## SrMgP3O2N5 (P21/c), Si on N's site, in the growth that favours it most
ML-r²SCAN with HSE06 band edges results
remark: further charges may be stable
formation energy for E<sub>F</sub> in the middle of the band gap: 5.53 eV

## a-In–Ge–Zn–O (26.3 at.% In, 8.3 at.% Ge, 4.7 at.% Zn and 60.7 at.% O)
ML-r²SCAN+rVV10 results
remark: a learned potential made the glass
Young's modulus (Y): 100 GPa

## CaGeO<sub>3</sub> (Pnma), nitrogen incorporated on the oxygen sublattice (N<sub>O</sub>), growth conditions giving the lowest defect formation energy
ML-r²SCAN with HSE06 band edges results
remark: further charges may be stable
formation energy for E<sub>F</sub> in the middle of the band gap: 3.16 eV

## a-Nb–Ta–O (22.9 at.% Nb, 5.7 at.% Ta and 71.4 at.% O)
ML-r²SCAN with HSE06's shift results
remark: a learned potential made the glass; this method failed a lab check
estimated optical band gap (Tauc): 4.18 eV

## BaPtGa<sub>3</sub> (Cmcm), (100) face
ML-r2SCAN results
vacuum work function: 3.45 eV

## triclinic Bi<sub>4</sub>O<sub>7</sub>(010) with a fcc Ag(110) overlayer
ML-r²SCAN+rVV10 with HSE06 band edges results
remark: this method failed a lab check
barrier height Φ<sub>Bn</sub>: 0.50 eV

## CoFe<sub>3</sub>Sc<sub>3</sub>SnO<sub>12</sub> (P6<sub>3</sub>mc)
ML-r²SCAN+U results
bulk elastic modulus: 185 GPa

## KBa2Cr2F11 (I4/mmm)
ML-HSE06 results
estimated band gap: 5.86 eV

## AsB<sub>2</sub>O<sub>4</sub>F (P3<sub>2</sub>), for T = 300 K
ML-r2SCAN results
isotopically pure κ<sub>ph</sub>: 2.47 W m⁻¹ K⁻¹

## Al<sub>5</sub>CdSc<sub>5</sub>SiO<sub>18</sub> (P1), (1-10) face
ML-r2SCAN results
surface energy: 1.43 J m⁻²

## K8Ag4InAl3As8 (P222)
ML-r2SCAN results
electronic part of the relative permittivity at the r²SCAN level: 7.78

## amorphous SiO<sub>2</sub>/HfO<sub>2</sub> gate stack with 50% Ce–50% Li oxide dipole layer
ML-r2SCAN results
remark: a learned potential made the glass; this method failed a lab check; the HfO2 is largely crystalline
shift in threshold voltage: -0.726 V

## InP/Cd0.625Mg0.375S0.6875Se0.25Te0.0625 on InP(001)
ML-HSE06 + SOC results
remark: this method failed a lab check
barrier height for holes going from InP to Cd<sub>0.625</sub>Mg<sub>0.375</sub>S<sub>0.6875</sub>Se<sub>0.25</sub>Te<sub>0.0625</sub>: 0.71 eV

## Ca<sub>2</sub>Ga<sub>2</sub>Ni<sub>3</sub>Ir (P-3)
ML-r2SCAN results
bulk elastic modulus: 81 GPa

## Al<sub>0.0625</sub>Ga<sub>0.9375</sub>P<sub>0.625</sub>Sb<sub>0.375</sub>/GaAs interface, (001) orientation, at the in-plane lattice constant of GaAs
ML-HSE06 + SOC results
remark: this method failed a lab check
barrier height for electrons going from Al<sub>0.0625</sub>Ga<sub>0.9375</sub>P<sub>0.625</sub>Sb<sub>0.375</sub> to GaAs: -0.35 eV

## CdAl<sub>2</sub>Te<sub>4</sub> (R3)
ML-r²SCAN, quasi-harmonic to first order results
average linear CTE at 300 K (r2SCAN): 8.4 ppm/K

## ML WSe<sub>2</sub>/La<sub>0.7</sub>Si<sub>0.3</sub>O<sub>1.65</sub> interface
ML-r²SCAN with hybrid band edges results
remark: a learned potential made the glass; this method failed a lab check
conduction band discontinuity (La<sub>0.7</sub>Si<sub>0.3</sub>O<sub>1.65</sub> minus WSe<sub>2</sub>): 2.95 eV

## GaAs0.25Sb0.75/Hg0.4375Cd0.125Mg0.4375S0.75Se0.25 on GaSb(001)
ML-HSE06 + SOC results
remark: this method failed a lab check
barrier height for holes going from GaAs<sub>0.25</sub>Sb<sub>0.75</sub> to Hg<sub>0.4375</sub>Cd<sub>0.125</sub>Mg<sub>0.4375</sub>S<sub>0.75</sub>Se<sub>0.25</sub>: 1.51 eV

## CaMnF<sub>5</sub> (C2/c), (10-2) face, from the bulk band edges
ML-r²SCAN+U results
E<sub>vac</sub> − E<sub>VBM</sub>: 7.00 eV

## KIrO<sub>2</sub> (R-3m), (10-11) face
ML-r²SCAN+U results
surface energy: 1.01 J m⁻²

## a-B–Si–O–N (27.9 at.% B, 16.4 at.% Si, 17.8 at.% O and 37.9 at.% N)
ML-r²SCAN+rVV10 results
remark: a learned potential made the glass
Young's modulus (Y): 129 GPa

## Sb2OF8 (C2/c)
ML-r²SCAN+rVV10 results
modulus of rigidity: 14.7 GPa

## InGd<sub>3</sub> (Pmmn)
ML-r2SCAN results
plasma frequency ω<sub>p</sub>: 2.17 eV

## ThMo<sub>2</sub>O<sub>8</sub> (P-3m1)
ML-r2SCAN results
enthalpy of formation: -2.64 eV per atom